Machine-learning estimates, not calculations

formula & symmetry & case & method & result \\
\hline
monoclinic HfO2 & P21/c & Nb on Hf's site next to interstitial Cr & estimated hybrid DFT (HSE06) & association energy (Nb$_{\mathrm{Hf}}$[1+] + Cr$_{\mathrm{i}}$[2+] -> (Nb$_{\mathrm{Hf}}$-Cr$_{\mathrm{i}}$)[3+], positive means attraction) -0.21 eV \\
2H-Se$_2$W & - & Zn on the W site paired with Sc on the W site & ML-hybrid DFT (HSE06) & association energy (E$_F$ at midgap, positive means attraction) 0.21 eV \\
HfZrO4 & Pc & Re on Zr's site next to Ta on Zr's site, an ordered alloy & ML-predicted hybrid DFT (HSE06) & association energy (Re$_{\mathrm{Zr}}$[2-] + Ta$_{\mathrm{Zr}}$[0] -> (Re$_{\mathrm{Zr}}$-Ta$_{\mathrm{Zr}}$)[2-], positive means attraction) 0.38 eV \\
bixbyite In2O3 & Ia-3 & Be on In's site next to interstitial C & ML-predicted hybrid DFT (HSE06) & association energy (Fermi level at the host's own trapped hole's level, positive means attraction) 2.08 eV \\
ZB InP & - & vacant P site paired with N on the P site & ML-hybrid DFT (HSE06) & association energy (neutral pair from neutral constituents, positive means attraction) 0.19 eV \\
wurtzite GaN & #186 & O interstitial defect paired with Sc on the Ga site & ML-hybrid DFT (HSE06) & association energy (Sc$_{\mathrm{Ga}}$[0] + O$_{\mathrm{i}}$[2-] -> (Sc$_{\mathrm{Ga}}$-O$_{\mathrm{i}}$)[2-], positive means attraction) 0.81 eV \\
tetragonal O$_3$SrTi & #140 & Sn on the Sr site paired with Na on the Sr site & estimated hybrid DFT (HSE06) & association energy (Fermi level at the host's own trapped hole's level, positive means attraction) 0.04 eV \\
alpha-quartz SiO2 & P3221 & Be on Si's site next to C on Si's site & surrogate hybrid DFT (HSE06) & association energy (Be$_{\mathrm{Si}}$[1-] + C$_{\mathrm{Si}}$[0] -> (Be$_{\mathrm{Si}}$-C$_{\mathrm{Si}}$)[1-], positive means attraction) 0.9 eV \\